Surrogate-model predictions

## rhombohedral MoS2(0001) deposited on RbSmO2(0001)
estimated r2SCAN+rVV10 results
work of separation: 0.31 J/m²

## ThGe(100) deposited on BaBiO3(111)
estimated r2SCAN+rVV10 results
remark: this method failed a lab check: work of separation
work of separation: 2.85 J/m²

## interface between Ce(001) and Al2O3(11−20) (corundum type)
estimated r2SCAN+rVV10 results
remark: this method failed a lab check: a work of adhesion's change between two substrates
work of separation: 1.84 J/m²

## Pt3Ge(101) deposited on ScAl3(111)
estimated r2SCAN+rVV10 results
work of separation: 3.96 J/m²

## SnO(001) deposited on ZnCr2O4(100)
estimated r2SCAN+rVV10 results
work of separation: 0.85 J/m²

## K2PdCl4(111) deposited on TlInSe2(110)
estimated r2SCAN+rVV10 results
work of separation: 0.28 J/m²

## interface between CoAl(110) and wurtzite-type GaN(10−10)
estimated r2SCAN+rVV10 results
remark: this method failed its lab check
work of separation: 2.22 J/m²

## GeS(100) deposited on LaBr3(11-20)
estimated r2SCAN+rVV10 results
work of separation: 0.24 J/m²

## Pnma SrSnO3(010) on P4/nmm NdOCl(001)
estimated r2SCAN+rVV10 results
work of separation: 0.73 J/m²

## HfRu(110) deposited on cubic ZnS(100)
estimated r2SCAN+rVV10 results
remark: this method failed a lab check: work of separation
work of separation: 2.31 J/m²

## SrHg(100) deposited on cubic ZnS(111)A
estimated r2SCAN+rVV10 results
remark: this method failed a lab check: work of separation
work of separation: 1.52 J/m²

## Mg(0001) deposited on SiS2(100)
estimated r2SCAN+rVV10 results
remark: this method failed a lab check: work of separation
work of separation: 0.17 J/m²

## HfB2(10-11) deposited on Na2S(111)
estimated r2SCAN+rVV10 results
remark: this method failed a lab check: work of separation
work of separation: 0.6 J/m²

## P63/mmc Ta2GaC(0001) on Pm-3m LuPd(111)
estimated r2SCAN+rVV10 results
work of separation: 3.56 J/m²

## BaPd(010) deposited on Mo5Si3(110)
estimated r2SCAN+rVV10 results
work of separation: 1.8 J/m²

## tetragonal YSi2(101) deposited on CdTe(110)
estimated r2SCAN+rVV10 results
remark: this method failed a lab check: work of separation
work of separation: 1.06 J/m²

## I-42d CuPN2(100) on P-3m1 CaCd2P2(0001)
estimated r2SCAN+rVV10 results
work of separation: 1.51 J/m²

## TiRu(110) deposited on Pd3Te2(010)
estimated r2SCAN+rVV10 results
work of separation: 3.09 J/m²

## Fd-3m YIr2(100) on Pm-3m RuAl(100)
estimated r2SCAN+rVV10 results
work of separation: 4.18 J/m²

## NiSi(011) deposited on Cr3C(001)
estimated r2SCAN+rVV10 results
work of separation: 4.93 J/m²

## P4/mmm MnPt(001) on Pm-3m BaSnO3(110)
estimated r2SCAN+rVV10 results
remark: this method failed a lab check: work of separation
work of separation: 2.29 J/m²

## HgIn(10-14) deposited on SnS2(0001)
estimated r2SCAN+rVV10 results
remark: this method failed a lab check: work of separation
work of separation: 0.5 J/m²

## I41/amd Sn(110) on I-42d CuInSe2(110)
estimated r2SCAN+rVV10 results
remark: this method failed a lab check: work of separation
work of separation: 0.67 J/m²

## perovskite CaSnO3(001) deposited on Ga2AsP(112) [zincblende (110)]
estimated r2SCAN+rVV10 results
work of separation: 1.39 J/m²

## Fd-3m SrPd2(111) on R-3 MgPdF6(0001)
estimated r2SCAN+rVV10 results
remark: this method failed a lab check: work of separation
work of separation: 3.6 J/m²

## IrO2(100) deposited on HfMo2(110)
estimated r2SCAN+rVV10 results
work of separation: 5.47 J/m²

## Pm-3m ErMg(100) on Im-3m Nb(110)
estimated r2SCAN+rVV10 results
work of separation: 2.88 J/m²

## TaIr3(110) deposited on PbS(100)
estimated r2SCAN+rVV10 results
remark: this method failed a lab check: work of separation
work of separation: 2.45 J/m²

## YPt3(110) deposited on V5Si3(110)
estimated r2SCAN+rVV10 results
work of separation: 4.94 J/m²

## Cd(0001) deposited on NdHg(110)
estimated r2SCAN+rVV10 results
work of separation: 1.52 J/m²

## Ir3Si(001) deposited on Gd3NbO7(010)
estimated r2SCAN+rVV10 results
remark: this method failed a lab check: work of separation
work of separation: 1.55 J/m²

## NbC(100) deposited on TiSi(001)
estimated r2SCAN+rVV10 results
work of separation: 2.24 J/m²